- GaN(0001) with a Hf₅Sn₃ overlayer: ML-r²SCAN with HSE06 band edges (remark: this method failed a lab check) ΦBn 0.4 eV
- SrZnPt₂O₆ [Cmmm]: ML-r2SCAN static εr 14
- cinnabar-type mercury(II) oxide: ML-r²SCAN+D4 heat of formation -0.4 eV per atom
- In₆IrBi₂ [P6̄2m]: ML-r2SCAN bulk elastic modulus 57 GPa
- Ba₃Ga₂Te₆ [R3̄c]: ML-HSE06 heat of formation -1.3 eV per atom
- Zn₃As₂Se₆ [I4̄3m], temperature: 300: ML-r2SCAN average LTC at room temperature excluding isotope scattering, from r2SCAN Boltzmann transport calculations 3.1 W/mK
- CaCN₂(011̄2) grown on NaRhO₂(101̄4): ML-r²SCAN+rVV10 (remark: this method failed a lab check) work of separation 0.9 J/m2
- Ta₀.₈Hf₀.₂O₂.₄ deposited on InGaAs₂: ML-r²SCAN with hybrid band edges (remark: a learned potential made the glass; this method failed a lab check) conduction band offset (Ta₀.₈Hf₀.₂O₂.₄ relative to InGaAs₂) 2.2 eV
- CsBe₂Cl₅ [C2]: an ML model of an optimally tuned hybrid with spin-orbit coupling estimated band gap 9.5 eV
- Y5Ti18MoN12 [I4/mcm]: ML-r2SCAN heat of formation -1.4 eV per atom
- amorphous Lu57Zr43 oxide: ML-r2SCAN (remark: a learned potential made the glass) zero-frequency dielectric constant 19
- Au(111) grown on Cs₂O(0001): ML-r²SCAN+rVV10 (remark: this method failed a lab check) work of separation 0.7 J/m2